Ca3ZrN3 (space group Cmcm) was studied in ML-DFT-r2SCAN, where its average electron effective mass equals 0.8 mₑ.
Sc3Pd2Zn3 (space group P-62m) was studied in ML-DFT-r2SCAN, where its predicted bandgap energy equals 0.0 eV.
Within ML-r²SCAN+U, MoSbO5 (space group C2/c) is found to have a G of 81 GPa.
P in Al at 450 K was studied in ML-DFT-r2SCAN, where its Gibbs energy of GB segregation equals -0.6 eV.